Estimated by a model fitted to DFT

At the ML-estimated r2SCAN+rVV10 level, cubic TmAu (111) on top of cubic SrPd$_{2}$ (111) shows an ideal work of separation of 2.27 J/m².
According to ML-estimated r2SCAN+rVV10, tantalum nitride (10-11) [P-6m2] on top of hexagonal tungsten carbide (10-10) has an ideal work of separation of 5.33 J/m².
According to ML-estimated r2SCAN+rVV10, trigonal Ge$_{2}$As$_{2}$Te$_{5}$ (0001) on top of orthorhombic silver(III) oxide (010) has an ideal work of separation of 2.8 J/m².
According to ML-estimated r2SCAN+rVV10, pyrochlore calcium pyroniobate (110) on top of cubic lead selenide (110) has an ideal work of separation of 0.46 J/m².
According to ML-estimated r2SCAN+rVV10, cubic barium stannate (100) on top of rock-salt potassium hydride (100) has an ideal work of separation of 2.03 J/m².
At the ML-estimated r2SCAN+rVV10 level, cerium (001) bonded to lithium aluminate (100) (remark: this method failed a lab check: a work of adhesion's change between two substrates) shows an ideal work of separation of 0.66 J/m².
According to ML-estimated r2SCAN+rVV10, Pm-3m Ca3SnO(100) on F-43m CdTe(100) has an ideal work of separation of 0.95 J/m².
According to ML-estimated r2SCAN+rVV10, tetragonal molybdenum disilicide (110) on top of cubic titanium carbide (100) has an ideal work of separation of 2.66 J/m².
According to ML-estimated r2SCAN+rVV10, hexagonal Pt$_{2}$Si$_{3}$ (0001) on top of cubic potassium hexachlorostannate (110) (remark: this method failed a lab check: work of separation) has an ideal work of separation of 0.46 J/m².
At the ML-estimated r2SCAN+rVV10 level, fcc palladium (111) on top of hexagonal molybdenum disulfide (0001) (remark: this method failed a lab check: work of separation) shows an ideal work of separation of 1.49 J/m².
At the ML-estimated r2SCAN+rVV10 level, hexagonal magnesium (10-10) on top of tetragonal Nb$_{4}$N$_{5}$ (100) shows an ideal work of separation of 2 J/m².
At the ML-estimated r2SCAN+rVV10 level, cubic holmium monotelluride (100) on top of pyrite-type palladium diantimonide (100) shows an ideal work of separation of 1.13 J/m².
At the ML-estimated r2SCAN+rVV10 level, β-Mo$_{2}$N (001) on top of rhombohedral Ti$_{8}$C$_{5}$ (01-12) shows an ideal work of separation of 5.05 J/m².
According to ML-estimated r2SCAN+rVV10, α-Pt$_{2}$Si (100) on top of cubic thallium bromide (100) (remark: this method failed a lab check: work of separation) has an ideal work of separation of 0.61 J/m².
At the ML-estimated r2SCAN+rVV10 level, palmierite-type strontium orthovanadate (0001) on top of rhombohedral sodium bismuthate (0001) shows an ideal work of separation of 1.34 J/m².
According to ML-estimated r2SCAN+rVV10, orthorhombic hafnium pentatelluride (010) on top of α-Ta (110) has an ideal work of separation of 1.97 J/m².
At the ML-estimated r2SCAN+rVV10 level, hexagonal hafnium (0001) on top of trigonal SrMg$_{2}$Sb$_{2}$ (0001) (remark: this method failed a lab check: work of separation) shows an ideal work of separation of 1.62 J/m².
According to ML-estimated r2SCAN+rVV10, Fd-3m TiW(110) [bcc (110)] on Fm-3m VH2(110) has an ideal work of separation of 3.8 J/m².
According to ML-estimated r2SCAN+rVV10, NaCl-type lanthanum bismuthide (100) on top of cubic lead sulfide (100) (remark: this method failed a lab check: work of separation) has an ideal work of separation of 0.77 J/m².
At the ML-estimated r2SCAN+rVV10 level, P4/mmm NbIr(101) on I41/a HfGeO4(001) (remark: this method failed a lab check: work of separation) shows an ideal work of separation of 2.1 J/m².
According to ML-estimated r2SCAN+rVV10, face-centered cubic nickel (100) on top of hexagonal CaIn$_{2}$P$_{2}$ (0001) (remark: this method failed a lab check: work of separation) has an ideal work of separation of 2.51 J/m².
At the ML-estimated r2SCAN+rVV10 level, NaCl-type holmium arsenide (100) on top of rhombohedral NaErS$_{2}$ (10-14) (remark: this method failed a lab check: work of separation) shows an ideal work of separation of 1.35 J/m².
At the ML-estimated r2SCAN+rVV10 level, zirconium (0001) bonded to bixbyite-structured indium oxide (110) (remark: this method failed a lab check: a work of adhesion's change between two substrates) shows an ideal work of separation of 3.98 J/m².
According to ML-estimated r2SCAN+rVV10, tetragonal tetrapalladium sulfide (110) on top of hexagonal indium nitride (10-10) (remark: this method failed a lab check: work of separation) has an ideal work of separation of 2.61 J/m².